compound; symmetry; functional; remark; predicted lowest direct bandgap [eV]
tetragonal TiHgCs2Te4; I-42m; ML-HSE06; -; 1.9
Ti2AsO4; Fdd2; ML-HSEsol; -; 1.3
monoclinic GaCuNaF6; C2/c; ML-r2SCAN; -; 1.6
triclinic Ag9TeAu3Se5S3; P-1; ML-HSE06; -; 0.9
triclinic nitrosyl hexafluoroarsenate; P1; ML-HSE06; -; 4.7
orthorhombic OsCuSr2O5; Cmc2_1; ML-r²SCAN+U; -; 0.7
rhombohedral rubidium hexafluoroantimonate; R-3; ML-HSE06; -; 7.8
rhombohedral Be3CO; R-3; ML-r2SCAN; -; 2.7
K2O; R-3m; ML-GW (G0W0@r²SCAN); -; 3.9
tetragonal Sr5OS4; I4; ML-HSE06; -; 3.9
tetragonal Ga3CdCu2PS5; P-4; ML-HSE06; -; 2.1
trigonal Al3La2Li7Na2Si6As16; P3; ML-r2SCAN; -; 1.3
Cs2LaBiSe4; P2/m; ML-HSE06; -; 2.5
triclinic LaOP2; P-1; ML-r²SCAN+rVV10; -; 0.9
monoclinic SmRb2F5; C2/m; ML-r2SCAN; 4f levels left out; 7.3
C12H18N2S4; P21/c; ML-r2SCAN; -; 3.5